At the ML-DFT (r2SCAN) level, In₁₁Ti₄Si₄C₂ (#1) shows an electrical resistivity at 300 K of 48 micro-ohm cm.
According to ML-DFT (r2SCAN), Ga₄C₃ (#166) has a r2SCAN high-frequency relative permittivity of 9.2.
At the ML-DFT (r2SCAN) level, the (11-1) surface plane of CaBa₄Ge₂ (#15) shows a work function of 2.22 eV.
At the ML-DFT (r2SCAN) level, Sn₃Pd₂Mg₄ (#12) shows a modulus of elasticity in shear of 24.1 GPa.
At the ML-hybrid DFT (HSE06) level, Mo₃Cr₂O₁₂ (#148) shows an estimated band gap E_g of 4.23 eV.
At the ML model of a dielectric-dependent hybrid + spin-orbit coupling level, YGaO3/Ba0.5Pb0.5TiO3 on LaInO3(001) (remark: this method failed a lab check) shows a VBM of YGaO₃ relative to Ba₀.₅Pb₀.₅TiO₃ of -0.73 eV.
At the ML model of the study of adsorption in HSE06+D4 (starting from r2SCAN's structures) level, the (0001) surface plane of Hf₄C₂S (#166) shows a ΔE_ads of H (HSE06-D4) of -1.54 eV.
At the ML-hybrid DFT (HSE06) level, Cu₅Zr₆O₁₇·6H₂O (#8) shows an estimated band gap E_g of 3.63 eV.
According to ML-r2SCAN+rVV10 with HSE06 band edges, Al on N's site in C15H18N4O2 (P-1) (remark: further charges may be stable) has a transition level ε(0/-) measured from the VBM of 2.89 eV.
According to ML-r2SCAN+rVV10 with HSE06 band edges, the Pt₃Sn(111)/Y₂SiO₅(001) interface has a Schottky barrier height for electrons of 3.88 eV.
At the ML-DFT (r2SCAN) level, amorphous Si19Ge14Se51As16 (remark: a learned potential made the glass) shows an ε(0) of 8.9.
According to ML-DFT (r2SCAN), Pt₄VNi₄ (#139) has a Drude plasma energy ħΩ_p of 4.46 eV.
At the ML-DFT (r2SCAN) level, the (130) surface plane of IrBaSb₂ (#63) shows a work function of 3.64 eV.
At the ML-DFT (r2SCAN) level, amorphous In66Sn22Zn12 oxide (remark: a learned potential made the glass) shows an ε(0) of 15.7.
According to ML-r2SCAN+rVV10 with HSE06 band edges, AlNbO₄(001) with a TaP(101) overlayer (remark: this method failed a lab check) has a Schottky barrier height for electrons of 0.74 eV.
At the ML-DFT (r2SCAN) level, V₄FeS₄ (#139) shows an estimated band gap E_g of 0.00 eV.
At the ML-DFT (r2SCAN) level, AgCa₄Sb₃O₁₂ (#229) (remark: without LO-TO splitting) shows an ω_max(Γ) of 762 1/cm.
At the ML-r2SCAN+rVV10 level, a-(SiO₂)₀.₅₁₁(B₂O₃)₀.₂₄₈(Al₂O₃)₀.₁₇(ZnO)₀.₀₇₁ (remark: a learned potential made the glass) shows a Young's modulus of 57 GPa.
According to ML-DFT (r2SCAN), the (101) surface plane of Sn₃Pd₁₂Ta (#123) has a surface energy of 1.63 J m⁻².
At the ML-DFT (r2SCAN) level, a-(Ga₂O₃)₀.₈₅₂(SrO)₀.₁₄₈ (remark: a learned potential made the glass) shows an E_form of -2.30 eV/atom.
According to ML-DFT (r2SCAN), Zr2Ni6Al (P-3m1) has a modulus of elasticity in shear of 59 GPa.
According to ML-DFT (r2SCAN), a-(WO₃)₀.₅₂(SiO₂)₀.₃(ZnO)₀.₁₈ (remark: a learned potential made the glass) has an ε(0) of 7.7.
According to ML-DFT (r2SCAN), Nb₄CoSr₂₃O₃₂ (#8) has a modulus of elasticity in shear of 51 GPa.
At the ML-HSE06 with spin-orbit coupling where it matters, averaged at 300 K, over all directions level, Tl₂O (#194) (carriers: holes) shows an average hole effective mass (HSE06) of 0.45 m₀.